{"compound": "amorphous Sb22As23Te55", "method": "ML-HSE06 hybrid DFT", "remark": "a learned potential made the glass", "estimated bandgap without tail states [eV]": 1.23}
{"compound": "amorphous As93La7 oxide", "method": "ML-r2SCAN meta-GGA", "remark": "a learned potential made the glass", "estimated band gap (tail states included) [eV]": 3.21}
{"compound": "amorphous Ge32Si12Se56", "method": "ML-r2SCAN+D3", "remark": "a learned potential made the glass", "estimated bandgap without tail states [eV]": 1.75}
{"compound": "non-crystalline 71.8SiO2-21.8Y2O3-6.4Al2O3 (mol%)", "method": "ML-r2SCAN meta-GGA", "remark": "a learned potential made the glass", "estimated band gap (tail states included) [eV]": 4.68}